According to ML-r2SCAN with HSE06 band edges, the interface between Sc₃In and AlN (0001) (remark: this method failed a lab check) has a p-SBH of 2.89 eV. At the ML-r2SCAN with HSE06 band edges level, HfGa3 on H-terminated diamond(111) (remark: this method failed a lab check) shows a p-SBH of 0.53 eV. According to ML-r2SCAN with HSE06 band edges, the interface between Au₂Bi and AlGaSb₂ (110) (remark: this method failed a lab check) has a p-SBH of 0.27 eV. At the ML-r2SCAN with HSE06 band edges level, the interface between Nb₂Se₃ and InGaAs₂ (001) (remark: this method failed a lab check) shows a p-SBH of 0.46 eV. According to ML-r2SCAN with HSE06 band edges, the interface between Pt₂Ga₃ and Si (110), with As segregated at the interface (remark: this method failed a lab check) has a p-SBH of 0.62 eV. According to ML-r2SCAN with HSE06 band edges, the interface between ScNiSi and AlN (0001̄) (remark: this method failed a lab check) has a p-SBH of 3.54 eV. According to ML-r2SCAN with HSE06 band edges, the interface between Ta₂Si and BP (001) (remark: this method failed a lab check) has a p-SBH of 0.94 eV. At the ML-r2SCAN with HSE06 band edges level, the interface between NbN and 6H-SiC (0001̄) (remark: this method failed a lab check) shows a p-SBH of 1.88 eV. At the ML-r2SCAN with HSE06 band edges level, the interface between MoNi₃ and Ge (110) (remark: this method failed a lab check) shows a p-SBH of 0.09 eV. At the ML-r2SCAN with HSE06 band edges level, the interface between Ca₂In and GaAs (110) (remark: this method failed a lab check) shows a p-SBH of 0.74 eV. According to ML-r2SCAN with HSE06 band edges, RhSn on Si(001) (remark: this method failed a lab check) has a p-SBH of 0.48 eV. At the ML-r2SCAN with HSE06 band edges level, the interface between WB₂ and InAlAs₂ (001) (remark: this method failed a lab check) shows a p-SBH of 0.86 eV. According to ML-r2SCAN with HSE06 band edges, Ta2Ni on diamond(001) (remark: this method failed a lab check) has a p-SBH of 1.30 eV. According to ML-r2SCAN with HSE06 band edges, Mo2B on Si(001) (remark: this method failed a lab check) has a p-SBH of 0.64 eV. At the ML-r2SCAN with HSE06 band edges level, the interface between LaPt₂ and Ge (110) (remark: this method failed a lab check) shows a p-SBH of 0.07 eV. According to ML-r2SCAN with HSE06 band edges, the interface between PdCoO₂ and AlN (0001̄) (remark: this method failed a lab check) has a p-SBH of 1.43 eV. At the ML-r2SCAN with HSE06 band edges level, Ca5Si3 on β-Ga2O3(100) (remark: this method failed a lab check) shows a p-SBH of 4.10 eV. According to ML-r2SCAN with HSE06 band edges, the interface between ErAs and AlN (0001̄) (remark: this method failed a lab check; 4f levels left out) has a p-SBH of 2.99 eV. At the ML-r2SCAN with HSE06 band edges level, the interface between Eu and ZnS (001) (remark: this method failed a lab check) shows a p-SBH of 2.76 eV. According to ML-r2SCAN with HSE06 band edges, the interface between NbRh and GaN (101̄0) (remark: this method failed a lab check) has a p-SBH of 2.32 eV. According to ML-r2SCAN with HSE06 band edges, the interface between Nb₆C₅ and InP (110) (remark: this method failed a lab check) has a p-SBH of 1.14 eV. At the ML-r2SCAN with HSE06 band edges level, the interface between PtSn₂ and AlGaSb₂ (001) (remark: this method failed a lab check) shows a p-SBH of 0.31 eV. At the ML-r2SCAN with HSE06 band edges level, the interface between TiNi₂Ga and 6H-SiC (0001) (remark: this method failed a lab check) shows a p-SBH of 2.03 eV. At the ML-r2SCAN with HSE06 band edges level, the interface between Nb₅Si₃ and α-Ga₂O₃ (0001) (remark: this method failed a lab check) shows a p-SBH of 4.23 eV.